# Machine-learning estimates for materials that may not exist

At the ML-r2SCAN shifted to the HSE06 gap level, BiAg7Ti3S11 in No. 3 shows an onset of direct absorption at 1 per μm of 2.2 eV.